ML estimates for real and hypothetical materials (not first-principles results).

Crystal & Symmetry & System & Method & Remark & Result \\
\hline
Ag(001)/PbO(001) interface & - & - & ML-r2SCAN+rVV10 & this method failed a lab check & work of separation W_sep 0.57 J m-2 \\
Fe2V5C6 & R-3m & - & ML-r2SCAN & - & enthalpy of formation -0.34 eV per atom \\
CaSc2Pd4As4 & Immm & - & ML-r2SCAN & - & bulk modulus B0 112 GPa \\
a-Cr25Sb16Te25S34 (at.%) & - & - & ML-r2SCAN+rVV10 & a learned potential made the glass & Young's modulus (Y) 32.5 GPa \\
Re(0001)/B-ended AlB2(0001) interface & - & - & ML-r2SCAN+rVV10 & this method failed a lab check & work of separation W_sep 4.69 J m-2 \\
RbMnAs & P4/nmm & at 300 K & ML-r2SCAN+rVV10 & - & monoisotopic lattice thermal conductivity 4.3 W/m·K \\
amorphous Fe48Cu23B29 alloy (at.%) & - & - & ML-r2SCAN & a learned potential made the glass & ρ 7.41 g cm⁻³ \\
Pu2ScGeS5 & Cmc2_1 & - & ML-r2SCAN+rVV10 & - & bulk modulus B0 64 GPa \\
MgAlNi2Sn & P4/mbm & (310) surface & ML-r2SCAN & - & E_vac − EF 4.18 eV \\
LiAlSi & Cmmm & (001) surface & ML-r2SCAN & - & E_vac − EF 3.73 eV \\
Ag2VO2(AsO4) & P-1 & interstitial H & ML-r2SCAN with HSE06 band edges & further charges may be stable & (0/+) defect level above the top of the valence band 1.93 eV \\
GaSb(001)–Rh3Se8 interface & - & - & ML-r2SCAN & - & energy per unit interface area 0.35 J m-2 \\
Cd2BiO3 & P31m & (10-10) surface & ML-r2SCAN & - & surface energy γ 0.47 J m-2 \\
ScAsO3 & C2/c & absolute temperature 300 K & ML-r2SCAN & - & monoisotopic lattice thermal conductivity 5.3 W/m·K \\
Sn & Fd-3m & dilute Se dopant & ML-r2SCAN & - & heat of solution with respect to the pure elemental solute -0.07 eV \\
Ba4AgAuSe6 & Cmcm & (100) surface, from the bulk band edges & ML-r2SCAN & - & E_vac − E_VBM 4.29 eV \\